A fitted model's guesses for known or invented materials (not simulated directly):

- cubic KCl(100) covered by monoclinic V<sub>2</sub>O<sub>5</sub>(001): ML-r2SCAN+rVV10 (remark: this method failed a lab check) work of separation (WoS) 0.2 J/m2